Estimates for ideal, clean interfaces

Task: estimate the estimated r2SCAN+rVV10 result for Cmcm YSi(010) on Cmc21 Ag5SbS4(010) (remark: this method failed a lab check: work of separation).
Answer: interfacial work of separation 2.07 J m-2